ML-DFT-HSE06 predicts that Si0.1As0.16Sb0.07Te0.22Se0.45 glass (remark: a learned potential made the glass) has a predicted bandgap energy with band tails omitted of 1.9 eV.

an ML model of a dielectric-dependent hybrid + SOC predicts that KSb0.75Ta0.25O3/SrSnO3, strained to YInO3 (001) (remark: this method failed a lab check) has an electron barrier from KTa0.25Sb0.75O3 into SrSnO3 of 1.3 eV.

ML-DFT-r2SCAN predicts that CsTbS2 (P63/mmc) has an electronic dielectric permittivity εel (r2SCAN meta-GGA) of 4.7.

ML-r2SCAN with HSE06's shift predicts that boron oxynitride glass (N/(N+O) = 0.35) (remark: a learned potential made the glass; this method failed a lab check) has a predicted band gap energy by the Tauc method of 5.4 eV.

ML-DFT-r2SCAN gives Cs10BaLa3Zn4Au12 (No. 123) an incompressibility of 18 GPa.

ML-DFT-r2SCAN gives the (114) surface plane of scheelite-type YPO4 an E_surf of 1.0 J/m^2.

ML-r2SCAN+rVV10 with HSE06 band edges predicts that the ML MoSe2/IrO2(110) interface (remark: this method failed a lab check) has a Schottky barrier height for electrons of 1.5 eV.

ML-r2SCAN with HSE06's shift predicts that amorphous Si80La11B9 oxide (remark: a learned potential made the glass; this method failed a lab check) has a predicted band gap energy by the Tauc method of 6.7 eV.

ML-r2SCAN+rVV10 predicts that Fm-3m Rb2O(110) deposited on F-43m ScNiSb(110) (remark: this method failed a lab check) has a work of separation W_sep of 1.5 J/m^2.

ML-r2SCAN+rVV10 predicts that bilayer AlSiSe3 (remark: this method failed a lab check) has an ideal work of separation of 0.25 J/m^2.

ML-r2SCAN+rVV10 with HSE06 band edges gives Fd-3m LaRh2(110) on R-3m RbLuS2(0001) (remark: this method failed a lab check) a Schottky barrier height for electrons of 2.0 eV.

ML-r2SCAN+U and HSE06 gives Mn6SnGeO9F7 (No. 2) a static dielectric constant ε0 of 11.

ML-r2SCAN+rVV10 gives the In(101)/C-terminated tungsten carbide-structured WC(0001) interface (remark: this method failed a lab check) a work of separation W_sep of 2.9 J/m^2.

ML-r2SCAN with hybrid band edges gives the La0.6Sc0.4O1.5–Si interface (remark: a learned potential made the glass; this method failed a lab check) a conduction band discontinuity (barrier for electrons) of 1.8 eV.

ML-DFT-r2SCAN predicts that the (210) surface of Ba4CrTiS8 (Pmc21) has an E_surf of 0.4 J/m^2.

ML-HSE06 + SOC predicts that Ga0.875Al0.125N/In0.25Al0.5Ga0.25N, strained to GaN (10−10) (remark: this method failed a lab check) has a hole barrier from Al0.125Ga0.875N into In0.25Al0.5Ga0.25N of 0.0 eV.

ML-r2SCAN+rVV10 predicts that Pmmn Cu3Sn(100) on Pmmn Ag3Sn(100) (remark: this method failed a lab check) has a work of separation W_sep of 1.9 J/m^2.

ML-r2SCAN+rVV10 gives the ML PbI2/PtTe2 interface an unrelaxed work of adhesion of 0.2 J/m^2.

ML-DFT-HSE06 predicts that Cs2LaTe3 (No. 5) has a predicted bandgap energy of 1.3 eV.

ML-r2SCAN+rVV10 with HSE06 band edges gives the ML Sb2Te3/Td-MoTe2 interface (remark: this method failed a lab check) a Schottky barrier height for electrons of 0.3 eV.

ML-DFT-r2SCAN gives the amorphous SiO2/HfO2 interface modified by an oxide layer of 75 at.% B and 25 at.% Be on a cation basis (remark: a learned potential made the glass; this method failed a lab check; the HfO2 is largely crystalline) a threshold voltage shift of -0.05 V.

ML-DFT-r2SCAN gives amorphous Si93Sc7 oxynitride with 12% N (remark: a learned potential made the glass) a predicted bandgap with tail states of 3.8 eV.

ML-DFT-r2SCAN predicts that amorphous SiO2/HfO2 with an oxide layer of 75% Eu and 25% Tc (remark: a learned potential made the glass; this method failed a lab check; the HfO2 is largely crystalline) has a threshold voltage shift of -0.37 V.

ML-r2SCAN+rVV10 gives Ti0.45Zr0.34Hf0.14Y0.07O1.96 glass (remark: a learned potential made the glass) a formation energy per atom (E_form) of -3.5 eV atom⁻¹.

ML-HSE06 + SOC gives Al0.25In0.75As/In0.375Al0.5Ga0.125As, strained to AlAs0.9375P0.0625 (001) (remark: this method failed a lab check) an electron barrier from In0.75Al0.25As into In0.375Al0.5Ga0.125As of 0.4 eV.

ML-r2SCAN+rVV10 with HSE06 band edges gives the Ce(111)/rock salt-structured LiF(001) interface a Schottky barrier height for electrons of 4.4 eV.

ML-DFT-r2SCAN predicts that LiCa4LaMg2S8 (No. 12) has a formation enthalpy of -2.1 eV atom⁻¹.

ML-DFT-r2SCAN gives Sr2MgZnSe2O2 (No. 36) a shear modulus μ of 34 GPa.

ML-r2SCAN+rVV10 gives Sr5SnSe6 (No. 160) a formation enthalpy of -2.1 eV atom⁻¹.

ML-r2SCAN with HSE06's shift gives amorphous Si50Y38Al12 oxynitride with 34% N (remark: a learned potential made the glass; this method failed a lab check) a predicted band gap energy by the Tauc method of 4.7 eV.

ML-DFT-r2SCAN predicts that TcIr3 (No. 194) has a shear modulus μ of 187 GPa.

ML-DFT-r2SCAN predicts that La0.77Hf0.19Ba0.04O1.57 glass (remark: a learned potential made the glass) has a total dielectric constant (electronic + ionic) of 25.